Predictions of a model fitted to DFT for materials that may not exist.

compound	functional	result
Pmc21 AlInN2(010) [wurtzite (10-10)] on I-42d CuAlTe2(110)	ML-r²SCAN+rVV10 with HSE06 band edges	VBO (AlInN2 − CuAlTe2) -1.4 eV
I-42d MgGeP2(001) on P4/nmm BaZrN2(001)	ML-r²SCAN+rVV10 with HSE06 band edges	VBO (MgGeP2 − BaZrN2) -0.1 eV